Estimated by a model fitted to DFT

Ce(111) deposited on GaPO₄(011̄2) was studied in ML-estimated r2SCAN+rVV10 (remark: this method failed a lab check: a work of adhesion's change between two substrates), where its work of separation (WoS) equals 2.27 J/m2.
P6₃/mmc WSe₂(0001) on a P6₃/mmc BaNiO₃(101̄0) substrate was studied in ML-estimated r2SCAN+rVV10, where its work of interfacial separation equals 0.33 J/m2.
C2/m TaSb₂(201̄) on a P4/nmm InBi(102) substrate was studied in ML-estimated r2SCAN+rVV10, where its work of interfacial separation equals 0.8 J/m2.
Within ML-estimated r2SCAN+rVV10, Pnma GeSe(100) on a P6₃/mmc BaAgP(0001) substrate is found to have a work of interfacial separation of 0.68 J/m2.
Pm-3m SrTiO3(110) on Fm-3m Rb2O(110) was studied in ML-estimated r2SCAN+rVV10, where its work of interfacial separation equals 0.74 J/m2.
Cmc2₁ Ca₃Ti₂O₇(100) on a Fd3̄m Ge(110) substrate was studied in ML-estimated r2SCAN+rVV10, where its work of interfacial separation equals 0.68 J/m2.
Within ML-estimated r2SCAN+rVV10, I4/mmm In(101) on a Pm3̄m MgAg(100) substrate is found to have a work of interfacial separation of 1.51 J/m2.
Within ML-estimated r2SCAN+rVV10, Pm3̄m TmAu(100) on a P6/mmm NdGa₂(0001) substrate is found to have a work of interfacial separation of 2.84 J/m2.
Pm3̄m LuPd(110) on a P4̄2₁m AgYTe₂(100) substrate was studied in ML-estimated r2SCAN+rVV10 (remark: this method failed a lab check: work of separation), where its work of interfacial separation equals 1.39 J/m2.
Within ML-estimated r2SCAN+rVV10, Pm-3m MgAu(111) on P6/mmm NbB2(10-11) is found to have a work of interfacial separation of 1.86 J/m2.
Within ML-estimated r2SCAN+rVV10, C2/m Ga₂O₃(100) on a P2₁2₁2₁ BaGeO₃(001) substrate is found to have a work of interfacial separation of 1.09 J/m2.
Fm3̄m ZrC(100) on a Pm3̄m YZn(100) substrate was studied in ML-estimated r2SCAN+rVV10, where its work of interfacial separation equals 2.27 J/m2.
Within ML-estimated r2SCAN+rVV10, Pnma HfSi(210) on P-421c Pd4Se(001) is found to have a work of interfacial separation of 4.2 J/m2.
Within ML-estimated r2SCAN+rVV10, P4̄m2 AlInAs₂(112) [zincblende (110)] on a Fd3̄m Ge(110) substrate is found to have a work of interfacial separation of 1.98 J/m2.
Within ML-estimated r2SCAN+rVV10, R3̄m MoB₂(101̄4) on a Pm3̄n Nb₃Te(100) substrate is found to have a work of interfacial separation of 3.51 J/m2.
Cmcm YGe(010) on a R3̄ Mo₃Te₄(011̄2) substrate was studied in ML-estimated r2SCAN+rVV10, where its work of interfacial separation equals 1.18 J/m2.
Pm3̄m CsHgF₃(100) on a R3̄ ScCl₃(0001) substrate was studied in ML-estimated r2SCAN+rVV10, where its work of interfacial separation equals 0.27 J/m2.
Cmcm LaRh(010) on Fm-3m AcH2(110) was studied in ML-estimated r2SCAN+rVV10, where its work of interfacial separation equals 1.4 J/m2.
P21/c LaVO4(010) on Pnnm CaBr2(100) was studied in ML-estimated r2SCAN+rVV10, where its work of interfacial separation equals 0.56 J/m2.
Within ML-estimated r2SCAN+rVV10, Pnma Ni₂Si(001) on a R3̄m SmSI(0001) substrate (remark: this method failed a lab check: work of separation) is found to have a work of interfacial separation of 0.51 J/m2.
Within ML-estimated r2SCAN+rVV10, F4̄3m BeTe(110) on an I4̄2m Cu₂ZnGeSe₄(101) substrate is found to have a work of interfacial separation of 0.52 J/m2.
I4/mmm Mn₂Au(001) on a P2₁/c TaON(111̄) substrate was studied in ML-estimated r2SCAN+rVV10 (remark: this method failed a lab check: work of separation), where its work of interfacial separation equals 2.26 J/m2.
Within ML-estimated r2SCAN+rVV10, Fm3̄m ScSb(100) on a Fm3̄m RbI(100) substrate (remark: this method failed a lab check: work of separation) is found to have a work of interfacial separation of 0.25 J/m2.
Within ML-estimated r2SCAN+rVV10, P4/mmm MnPd(001) on a F4̄3m TiPtGe(100) substrate (remark: this method failed a lab check: work of separation) is found to have a work of interfacial separation of 2.9 J/m2.
Within ML-estimated r2SCAN+rVV10, P6/mmm TiB2(0001) on R-3 Ba2BiSbO6(0001) (remark: this method failed a lab check: work of separation) is found to have a work of interfacial separation of 2.24 J/m2.
Within ML-estimated r2SCAN+rVV10, P4̄m2 AlInP₂(100) [zincblende (110)] on a Fm3̄m LiBr(100) substrate is found to have a work of interfacial separation of 0.45 J/m2.
P6₃/m Si₃N₄(0001) on a P3̄m1 HfS₂(0001) substrate was studied in ML-estimated r2SCAN+rVV10, where its work of interfacial separation equals 0.41 J/m2.
Within ML-estimated r2SCAN+rVV10, P6₃/mmc Tc(0001) on a Pnnm PtGe₂(010) substrate is found to have a work of interfacial separation of 3.13 J/m2.
Within ML-estimated r2SCAN+rVV10, P6422 TaSi2(0001) on I4/mcm CsN3(110) (remark: this method failed a lab check: work of separation) is found to have a work of interfacial separation of 0.19 J/m2.
Within ML-estimated r2SCAN+rVV10, Fm-3m Ag(110) on P6/mmm HfB2(11-20) is found to have a work of interfacial separation of 2.45 J/m2.
Within ML-estimated r2SCAN+rVV10, Pm3̄m SmRh(111) on a Fm3̄m Pt(111) substrate is found to have a work of interfacial separation of 3.91 J/m2.
I-42d ZnCN2(110) on P21/c NdCuS2(001) was studied in ML-estimated r2SCAN+rVV10, where its work of interfacial separation equals 0.67 J/m2.